According to ML-r2SCAN+rVV10 with HSE06 band edges, a K2Se(110)/PbI2(0001) [4H polytype] heterostructure has a valence-band edge of K2Se above that of PbI2 of 1.6 eV. At the ML-r²SCAN level, the sodium scandium titanium sulfide Na2Sc2TiS6 (C2/m, No. 12) shows an isotopically pure average lattice thermal conductivity at 300 K (r2SCAN, BTE) of 2.4 W/(m K). According to ML-r2SCAN+rVV10, Sr5Ge2As3 (Pnma, No. 62) has a ΔH_f of -1.1 eV/atom. According to ML-r²SCAN, SrPbTeO6 (P312, No. 149) has an ε_elec from r2SCAN of 3.6. According to ML-r²SCAN, the rubidium thallium hafnium selenide RbTlHfSe3 (P2_1/m, No. 11) has a K_0 of 27 GPa. According to ML-r2SCAN+rVV10, Sr2GaSbO6 (C2/m, No. 12) has an electron band mass of 0.3 m0. At the ML-r²SCAN level, the yttrium titanium silicide Y3Ti4Si4 (Immm, No. 71) shows a shear elastic modulus of 68 GPa. According to ML-LDA, a (10-10)-oriented surface of lutetium yttrium carbide Lu2YC (P6_3mc, No. 186) has a workfunction of 3.2 eV. According to ML-r²SCAN, a (0001)-oriented surface of intermetallic Ni9Ag17V (R3m, No. 160) has a surface energy σ of 0.9 J m⁻². According to ML-r²SCAN, a (041)-oriented surface of Ga2Co14Ge15Se7 (Cmmm, No. 65) has a workfunction of 4.8 eV. At the ML-r²SCAN level, a (20-1)-oriented surface of scandium gallium nickel boride Sc4Ga6Ni9B8 (C2, No. 5) shows a workfunction of 4.4 eV. According to ML-r²SCAN, the barium manganese fluoride BaMn2F6 (I4/mmm, No. 139) has a shear elastic modulus of 29 GPa. At the ML model of a dielectric-dependent hybrid + SOC level, CaHfO3/BiInO3 (substrate: SrTiO3(001)) (remark: this method failed a lab check) shows a conduction-band edge of BiInO3 above that of CaHfO3 of -2.0 eV. At the ML-r²SCAN level, largely disordered Tc3Pb on amorphous ZrO2 with 4.5 O/nm² between them (remark: a learned potential made the glass; this method failed a lab check) shows an effective metal work function of 4.7 eV. At the ML-r²SCAN level, the (331) surface of ScAg2Cd (Fm-3m) shows a workfunction of 3.9 eV. At the ML-r²SCAN level, Ta in dilute solid solution in fcc platinum shows a solution energy relative to the elemental solute of -3.8 eV. According to ML-r²SCAN, intermetallic CuGa5 (I4/mcm, No. 140) has a ΔH_f of 0.1 eV/atom. According to ML-HSE06, bromine incorporated on the selenium sublattice (BrSe) in silicon(IV) selenide (SiSe2) (Ibam, No. 72) (remark: further charges may be stable) has a (0/+) charge transition level above the VBM of 1.6 eV. At the ML-r2SCAN with HSE06's shift level, amorphous As31Si13In17Se39 (remark: a learned potential made the glass; this method failed a lab check) shows an estimated E_g (Tauc) of 1.2 eV. According to ML-r²SCAN, Zr6SnMo3Au2O3 (Pmmm, No. 47) has a shear elastic modulus of 78 GPa. According to ML-r2SCAN+D4, the copper rhenium chloride Cu2ReCl6 (C2/c, No. 15) has a ΔH_f of -0.8 eV/atom. At the ML-r2SCAN+rVV10 with HSE06 band edges level, Ni(111) on YOF(0001) (rhombohedral oxyfluoride structure) shows an E_c − E_F at the interface of 3.1 eV. At the ML-r²SCAN level, amorphous 93SiO2·7BaO (remark: a learned potential made the glass) shows a static dielectric constant of 4.7. At the ML-r2SCAN+rVV10 level, a-Si0.88W0.12O1.704N0.277 (remark: a learned potential made the glass) shows an energy of formation of -2.5 eV/atom. At the ML-r2SCAN+rVV10 level, Al5AgTe6S2 (C2/m, No. 12) shows an isotopically pure average lattice thermal conductivity at 300 K (r2SCAN, BTE) of 1.2 W/(m K). According to ML-r²SCAN, Au3Zn on top of InAlAs2(001) has an interfacial energy of 0.5 J m⁻². At the ML-r²SCAN level, a (101)-oriented surface of potassium niobium oxide KNb2O5 (Pnma, No. 62) shows a workfunction of 2.4 eV. According to ML-r²SCAN, Sr18Cd12O35 (P1) has an estimated energy gap of 0.9 eV. At the ML-r²SCAN level, the calcium indium nitride Ca3In2N4 (C2/c, No. 15) shows an electron band mass of 0.22 m0. At the ML-r2SCAN+rVV10 level, amorphous 44.4Nb2O5·51.9BaO·3.7B2O3 (remark: a learned potential made the glass) shows a modulus of elasticity in tension of 51 GPa. According to ML-r2SCAN+rVV10, C16H16Mn6O12 (P-1) has an electron band mass of 7 m0. At the ML-r2SCAN+rVV10 level, the hafnium titanium iron oxide Hf7Ti14Fe2O45 (P2_1, No. 4) shows a total (electronic + ionic) dielectric constant of 37.